Surrogate-model predictions

trirutile MgSb2O6(101) on a rhombohedral GaF3(10-14) substrate | ML-estimated r2SCAN+rVV10 | W_sep: 1.1 J/m²
orthorhombic Pt2Ge3(100) on a hcp Tl(0001) substrate | ML-estimated r2SCAN+rVV10 | W_sep: 1.8 J/m²
C15 ZrW2(111) on a monoclinic Ta2O5(100) substrate | ML-estimated r2SCAN+rVV10 (remark: this method failed a lab check: work of separation) | W_sep: 2.6 J/m²
Fd-3m HfMo2(110) on R-3c Ga2O3(01-12) | ML-estimated r2SCAN+rVV10 (remark: this method failed a lab check: work of separation) | W_sep: 3.2 J/m²
orthorhombic Ir2Si(100) on a tetragonal CaHCl(001) substrate | ML-estimated r2SCAN+rVV10 (remark: this method failed a lab check: work of separation) | W_sep: 0.6 J/m²
Pm-3m ThRh3(110) on Pnma GeS(001) | ML-estimated r2SCAN+rVV10 (remark: this method failed a lab check: work of separation) | W_sep: 2.8 J/m²
WC-type MoP(0001) on a tetragonal Zr3Te(110) substrate | ML-estimated r2SCAN+rVV10 | W_sep: 4.9 J/m²
fcc Ni(110) on a tetragonal CuGaSe2(110) substrate | ML-estimated r2SCAN+rVV10 (remark: this method failed a lab check: work of separation) | W_sep: 2.1 J/m²
F-43m CuBr(111)A on R-3m KSmS2(0001) | ML-estimated r2SCAN+rVV10 | W_sep: 0.4 J/m²
Ir(001)–TiO2(001) (anatase type) interface | ML-estimated r2SCAN+rVV10 (remark: this method failed a lab check: a work of adhesion's change between two substrates) | W_sep: 1.8 J/m²
trigonal HfTe2(0001) on a tetragonal CoSn2(101) substrate | ML-estimated r2SCAN+rVV10 | W_sep: 0.4 J/m²
F-43m AlSb(110) on Fm-3m Xe(111) | ML-estimated r2SCAN+rVV10 | W_sep: 0.2 J/m²
tetragonal TiAl3(101) on a monoclinic In6S7(001) substrate | ML-estimated r2SCAN+rVV10 (remark: this method failed a lab check: work of separation) | W_sep: 2.1 J/m²
trigonal Sc2C(0001) on a tetragonal CuInSe2(101) substrate | ML-estimated r2SCAN+rVV10 (remark: this method failed a lab check: work of separation) | W_sep: 2.5 J/m²
rhombohedral Zr3O(10-11) on a hexagonal SrPd5(10-10) substrate | ML-estimated r2SCAN+rVV10 | W_sep: 4.8 J/m²
P63/mmc NiSb(10-10) on R-3m CuAlO2(01-12) | ML-estimated r2SCAN+rVV10 (remark: this method failed a lab check: work of separation) | W_sep: 0.5 J/m²
antiperovskite K3OI(110) on a cubic YNiBi(110) substrate | ML-estimated r2SCAN+rVV10 | W_sep: 0.3 J/m²
Im-3m Ta(110) on I-42d CuInS2(101) | ML-estimated r2SCAN+rVV10 (remark: this method failed a lab check: work of separation) | W_sep: 2.9 J/m²
α-SrTa2O6(001) on a cubic GaAs(110) substrate | ML-estimated r2SCAN+rVV10 | W_sep: 0.6 J/m²
P63/mmc C(0001) on Cmcm ScSi(111) | ML-estimated r2SCAN+rVV10 | W_sep: 0.3 J/m²
perovskite LaRhO3(001) on a loellingite FeAs2(010) substrate | ML-estimated r2SCAN+rVV10 | W_sep: 1.6 J/m²
rock-salt CdO(100) on a monoclinic Ag2SiS3(001) substrate | ML-estimated r2SCAN+rVV10 | W_sep: 0.6 J/m²
rhombohedral Bi4Se3(0001) on a cubic TaC(100) substrate | ML-estimated r2SCAN+rVV10 | W_sep: 0.8 J/m²
cubic ZnSe2(110) on an antifluorite Na2Te(110) substrate | ML-estimated r2SCAN+rVV10 | W_sep: 0.6 J/m²
Pmmn Cu3Al(001) on Pnma BaCO3(001) | ML-estimated r2SCAN+rVV10 (remark: this method failed a lab check: work of separation) | W_sep: 0.5 J/m²
cubic TaN(100) on a CsCl-type ThTe(110) substrate | ML-estimated r2SCAN+rVV10 | W_sep: 1.8 J/m²
bcc Ra(100) on a cubic Nb3Pt(111) substrate | ML-estimated r2SCAN+rVV10 | W_sep: 1.8 J/m²
P63/mmc TiSe(10-10) on Immm V3B4(110) | ML-estimated r2SCAN+rVV10 | W_sep: 2.2 J/m²
Pnnm CuSe2(101) on C2/m TaAs2(10-1) | ML-estimated r2SCAN+rVV10 | W_sep: 0.8 J/m²
CrB-type NiB(110) on a rhombohedral KDyS2(10-14) substrate | ML-estimated r2SCAN+rVV10 (remark: this method failed a lab check: work of separation) | W_sep: 1.4 J/m²
α2-Ti3Al(10-10) on a cubic HfO2(111) substrate | ML-estimated r2SCAN+rVV10 (remark: this method failed a lab check: work of separation) | W_sep: 2.1 J/m²
Ca(001)–sinoite-structured Si2N2O(010) interface | ML-estimated r2SCAN+rVV10 (remark: this method failed its lab check) | W_sep: 2.4 J/m²